compound	space group	system	functional	electron work function [eV]
RbHgSb	#194	(0001) surface plane	ML-r²SCAN	1.46
WRuP	#62	(100) surface plane	ML-r²SCAN	4.84
Bi3Tl	#225	(100) surface plane	ML-r²SCAN	3.97
Pr3Ti2Ge2B2N5	#64	(021) surface plane	ML-r²SCAN	3.23